Estimates for ideal, clean interfaces

estimated r²SCAN+rVV10 gives a tetragonal MnAl(201)/hexagonal WC(112̄0) stack a work of separation of 3.82 J/m².
estimated r²SCAN+rVV10 predicts that a cubic VRh₃(110)/cubic Pd(100) stack has a work of separation of 4.91 J/m².
estimated r²SCAN+rVV10 gives a cubic HfN(100)/orthorhombic TiSi(001) stack a work of separation of 2.46 J/m².
estimated r²SCAN+rVV10 predicts that a hexagonal Os(0001)/rhombohedral NaBiO₃(0001) stack (remark: this method failed a lab check: work of separation) has a work of separation of 3.65 J/m².
estimated r²SCAN+rVV10 predicts that Fm-3m HfB12(100) on P6/mmm TaB2(0001) has a work of separation of 4.99 J/m².
estimated r²SCAN+rVV10 predicts that R-3m PtCoO2(11-20) on Fm-3m Al(111) has a work of separation of 3.33 J/m².
estimated r²SCAN+rVV10 gives a rhombohedral InGaZnO₄(112̄0)/rhombohedral Ca₂PI(0001) stack a work of separation of 0.34 J/m².
estimated r²SCAN+rVV10 gives a cubic PdSb₂(100)/orthorhombic CaCl₂(100) stack (remark: this method failed a lab check: work of separation) a work of separation of 0.31 J/m².
estimated r²SCAN+rVV10 gives a cubic AlSb(100)/orthorhombic ThSe₂(100) stack a work of separation of 1.13 J/m².
estimated r²SCAN+rVV10 predicts that a trigonal La₂O₃(011̄1)/trigonal CaCd₂Sb₂(0001) stack has a work of separation of 0.68 J/m².
estimated r²SCAN+rVV10 predicts that Fm-3m VN(100) on Pa-3 RuS2(100) (remark: this method failed a lab check: work of separation) has a work of separation of 1.34 J/m².
estimated r²SCAN+rVV10 predicts that a film of CuZn(110) on WSi₂(101) (molybdenum disilicide type) (remark: this method has passed no lab check, and failed one on pairs that react) has a work of separation of 2.9 J/m².
estimated r²SCAN+rVV10 gives a rhombohedral ZnPdF₆(0001)/cubic Rb₂Se(111) stack a work of separation of 1.06 J/m².
estimated r²SCAN+rVV10 gives an orthorhombic ZrPtGe(001)/orthorhombic Pt₃Ge₂(101) stack a work of separation of 2.69 J/m².
estimated r²SCAN+rVV10 gives Fm-3m Ir(100) on P-3m1 La2O3(0001) (remark: this method failed a lab check: work of separation) a work of separation of 1.7 J/m².
estimated r²SCAN+rVV10 predicts that a tetragonal Mn₃Ga(001)/tetragonal SnO(001) stack (remark: this method failed a lab check: work of separation) has a work of separation of 1.31 J/m².